Cd2BeO3 in Pmc21, Be vacancy, in the growth that favours it most by ML-r²SCAN with HSE06 band edges (remark: further charges may be stable) -> defect formation energy at mid-gap 3.78 eV